Values estimated by a neural network for real and hypothetical materials:

We ran ML-r2SCAN+rVV10, from the Fermi surface on Tl2Cu3Pb6S4 (P-3) and found that its average Drude plasma frequency is 1.94 eV.